Machine-learning estimates, not calculations

formula & space group & system & theory & remark & result \\
\hline
hafnon, HfSiO4 & - & vacancy on the Si sublattice and one Cu atom in an interstitial position on neighbouring sites & ML-predicted HSE06 & shallow levels aren't counted & -1/-2 level relative to the VBM 3.11 eV \\
zinc-blende InP & - & nearest-neighbour configuration of the Re_In substitutional defect and the Se_P substitutional defect & surrogate HSE06 & - & binding energy (positive if they attract) (Re_In(0) + Se_P(+1) → Re_In–Se_P(+1)) 0.24 eV \\
low quartz (SiO2) & - & Sn on Si's site next to Sn on Si's site & ML-estimated HSE06 & - & binding energy of the pair in charge state +1 -0.09 eV \\
ZnTe & F-43m & K_i-N_i complex & estimated HSE06 & shallow levels aren't counted & ε(+1/0) − E_V 0.12 eV \\
rhombohedral LaAlO3 & - & interstitial Ca atoms, q = +2 & estimated r2SCAN & - & rate-limiting migration barrier 1.49 eV \\
B1 MgO & - & Cu on Mg's site next to a vacancy of Mg & ML-estimated HSE06 & shallow levels aren't counted & position of the +1/0 level above the VBM 0.45 eV \\
zircon, ZrSiO4 & - & substitutional Hf on the Si site directly beside Re on the Zr sublattice & ML-predicted HSE06 & - & binding energy of the complex formed via Hf_Si(0) + Re_Zr(-2) → Hf_Si–Re_Zr(-2) 0.58 eV \\
monoclinic ZrO2 & P21/c & substitutional Ta on the Zr site next to W at a site normally held by Zr & estimated HSE06 & shallow levels aren't counted & transition level for +3/+2 relative to the VBM 2.82 eV \\
HfZrO4 & Pc & Cd_Zr-W_Hf complex, an ordered alloy & ML-estimated HSE06 & shallow levels aren't counted & +3/+2 thermodynamic level (from VBM) 0.19 eV \\
zinc-blende GaAs & - & B_Ga-C_i complex & estimated HSE06 & - & binding energy (positive if they attract) (between neutral defects) 0.85 eV \\
wurtzite ZnO & P63mc & Ca-on-Zn substitution paired with the Sc_Zn substitutional defect at nearest-neighbour distance & estimated HSE06 & - & binding energy (attraction positive) for Ca_Zn(0) + Sc_Zn(+1) → Ca_Zn–Sc_Zn(+1) 0.06 eV \\
SrTiO3 & - & F atom at an interstitial site carrying total charge +1, tetragonal & surrogate r2SCAN & - & kinetic barrier to long-range diffusion 1.74 eV \\
wurtzite BeO & - & K_Be-H_i pair & estimated HSE06 & shallow levels aren't counted & thermodynamic +1/0 level above the valence band 1.13 eV \\
w-AlN & - & Be_Al-Fe_i complex & ML-predicted HSE06 & shallow levels aren't counted & (+2/+1) level measured from the valence band maximum 0.66 eV \\
silicon & - & Pt substituting for Si as a nearest neighbour of an extra Cu atom between lattice sites & estimated HSE06 & - & binding energy of the pair in charge state 0 0.85 eV \\
InGaZnO4 & P2/m & Al_Zn-Re_In pair, an ordered alloy & ML-predicted HSE06 & shallow levels aren't counted & ε(+3/+2) referenced to the valence band edge 1.91 eV \\
corundum (Al2O3) & - & Cl on O's site next to Mo on Al's site & ML-HSE06 & shallow levels aren't counted & ε(-2/-3) − E_V 7.87 eV \\
4H-SiC & - & scandium replacing a silicon atom beside a S_Si substitution & ML-HSE06 & shallow levels aren't counted & +1/0 charge-state transition energy above the VBM 2.31 eV \\
hexagonal La2O3 & - & 1NN complex of Y occupying one La site with the K_i defect & estimated HSE06 & - & binding energy of the complex formed via Y_La(-1) + K_i(+1) → Y_La–K_i(0) 0.34 eV \\
zinc-blende CdTe & - & Cr interstitial and a single Ca atom replacing Cd on neighbouring sites & estimated HSE06 & shallow levels aren't counted & E(+2/+1) − E_VBM 0.37 eV \\
monoclinic HfO2 & - & nearest-neighbour configuration of Co at an interstitial site and the Nb-on-Hf substitution & ML-HSE06 & - & energy gain upon Nb_Hf(-1) + Co_i(-1) + e⁻ → Nb_Hf–Co_i(-3) 0.26 eV \\
anatase TiO2 & - & V_Ti-Na_i pair & surrogate HSE06 & - & fixed-charge binding energy for v_Ti(0) + Na_i(+1) → v_Ti–Na_i(+1) 0.69 eV \\
2H-WSe2 & P63/mmc & nearest-neighbour configuration of substitutional Be on the W site and the P-on-Se substitution & ML-HSE06 & - & complex binding energy for total charge -3 -0.83 eV \\
zinc-blende GaP & - & complex of one Fe atom in an interstitial position and the Ga vacancy at nearest-neighbour separation & ML-predicted HSE06 & - & binding energy associated with v_Ga(-3) + Fe_i(+1) → v_Ga–Fe_i(-2) 2.11 eV \\